These calculated values have been blurred a little, so none is exact

approximate HSE06 predicts that interstitial O next to interstitial O in monoclinic ZrO2 has a E(+2/+1) − E_VBM of 0.81 eV.